Estimates, from a fitted model

Columns: ML-estimated bandgap [eV]; ML-estimated static dielectric constant; ML-estimated melting temperature T_m [K]
FeCuSe1.6S0.4, 0.24 16.1 1100
AgGa3K2Se6, 1.94 9.6 1000
BaCuGe1.9Pb0.1O6, 2.72 9.5 1500
Ru2O2IBr9, 1.24 7.5 450
ReNF4, 3.34 4.80 440
La0.9Pr0.1F3, 8.54 13.3 1500
La0.04Ce0.96P2BiO8, 3.38 15.2 1500
Cu2Cd0.92Hg0.08SnSeS3, 1.24 12.2 1100
GdSbNi, 0.24 20.9 1700
AlP0.02Sb0.98, 1.62 11.9 1300
Ag0.92Tl0.08BiP2S6, 1.69 21.3 900
K1.7Rb0.3TlBr5 (potassium rubidium thallium bromide), 2.34 10.3 620
Lu4TeF6, 1.32 10.5 1700
BrH3CI3, 2.67 5.2 370
CaSmMn2O6 (calcium samarium manganese oxide), 1.24 23.3 2000
CrBi2Cl2O11, 2.95 15.8 690